Estimated by a model fitted to DFT

[estimated HSE06] monoclinic HfO2, nearest-neighbor pair of a Te atom occupying an O site and Cu on the Hf site: charge-neutral pair binding energy = 4.43 eV
[ML-HSE06] HfZrO4 [Pc], oxygen interstitial beside a manganese interstitial, an ordered alloy: binding energy at E_F = the conduction band's bottom = 0.04 eV
[surrogate HSE06] cubic CdTe, complex of W occupying one Cd site and one Be atom in place of a host Cd atom at nearest-neighbour separation: binding energy of the neutral pair = 0.04 eV
[ML-HSE06] α-Al2O3, B_Al-O_i pair: complex binding energy for total charge -4 = 0.41 eV
[estimated HSE06] 4H-SiC, complex of beryllium on the silicon site and copper at a silicon site: binding energy of the complex formed via Be_Si(-2) + Cu_Si(-2) → Be_Si–Cu_Si(-4) = -1.45 eV
[estimated HSE06] bixbyite In2O3 [Ia-3], P substituting for In adjacent to Zr on the In sublattice: neutral-state association energy = 0.39 eV
[ML-HSE06] diamond-cubic Ge, Te on Ge's site next to interstitial F: binding energy with the Fermi level at the valence band's top = 0.55 eV
[ML-estimated HSE06] orthorhombic Si2N2O, Cu_Si substitutional defect directly beside one Na atom in an interstitial position: charge-conserving binding energy for Cu_Si(-1) + Na_i(+1) → Cu_Si–Na_i(0) = 1.51 eV
[ML-predicted HSE06] zinc-blende GaAs, Si_As-Te_As complex: binding energy of the neutral pair = 1.63 eV
[ML-estimated HSE06] wurtzite GaN [P63mc], substitutional Sn on the Ga sublattice beside Se at a N site: defect-pair binding energy for Se_N(+1) + Sn_Ga(+1) → Se_N–Sn_Ga(+2) = -0.85 eV
[estimated HSE06] alpha-quartz SiO2, Na interstitial immediately neighbouring interstitial Fe: binding energy for Fe_i(+1) + Na_i(+1) → Fe_i–Na_i(+2) = -1.05 eV
[ML-HSE06] monoclinic ZrO2, Mn_Zr-W_Zr complex: association energy for Mn_Zr(-1) + W_Zr(+2) → Mn_Zr–W_Zr(+1) = 0.65 eV
[estimated HSE06] bulk 2H-WSe2, complex of a Zn_W substitution and interstitial Cl: stabilization energy of the pair in Zn_W(-2) + Cl_i(+1) → Zn_W–Cl_i(-1) = 1.49 eV
[surrogate HSE06] h-BN [P63/mmc], Na on the B sublattice directly beside one I atom in place of a host N atom: binding energy, neutral complex from neutral partners = 6.93 eV
[surrogate HSE06] zircon-type ZrSiO4, Si in place of one O atom beside Lu replacing a Si atom: energy gain upon Lu_Si(-1) + Si_O(0) → Lu_Si–Si_O(-1) = 0.75 eV
[surrogate HSE06] zincite (ZnO), Ag on Zn's site next to Y on Zn's site: energy released by the reaction Ag_Zn(0) + Y_Zn(+1) → Ag_Zn–Y_Zn(+1) = 0.15 eV